# ML-estimated band gap of CsIn₀.₄Au₀.₆Br₃: 2.80 electron volts

# ML-estimated band gap of Ho₃KP₂S₁₀: 3.69 electron volts

# ML-estimated band gap of Gd0.02Lu7.98Sb2O15: 3.79 electron volts

# ML-estimated band gap of Al₀.₀₅Ga₁.₉₅O₃: 4.93 electron volts